crystal  symmetry  method  refractive index n in the crystallographic c direction at λ = 589 nm
orthorhombic MgO6Sr4Zn  Ibam, orthorhombic  ML-r²SCAN shifted to the HSE06 gap  1.9
trigonal O4RaZn3  P3m1, trigonal  ML-r²SCAN shifted to the HSE06 gap  2.1
orthorhombic AlAuP2S6  Fdd2, orthorhombic  ML-r²SCAN shifted to the HSE06 gap  2.4
RaSb2Cl12  P1  ML-r²SCAN+rVV10 shifted to the HSE06 gap  1.9
monoclinic O2PbSr  P21/m, monoclinic  ML-r²SCAN shifted to the HSE06 gap  2.2
orthorhombic P2PtS7Sr  Imma, orthorhombic  ML-r²SCAN shifted to the HSE06 gap  2.5
orthorhombic F6HgNaY  C2221, orthorhombic  ML-r²SCAN shifted to the HSE06 gap  1.5
orthorhombic HfO5Y2  Pnma, orthorhombic  ML-r²SCAN shifted to the HSE06 gap  2.0
monoclinic AlCaO5W  C2/c, monoclinic  ML-r²SCAN+U shifted to the HSE06 gap  2.0
La4N2S3  C2/m  ML-r²SCAN+rVV10 shifted to the HSE06 gap  2.6
monoclinic C17H13CuN3O6  C2, monoclinic  ML-r²SCAN+rVV10 shifted to the HSE06 gap  1.7
Co2TiWO6  R3  ML-r²SCAN+U shifted to the HSE06 gap  2.8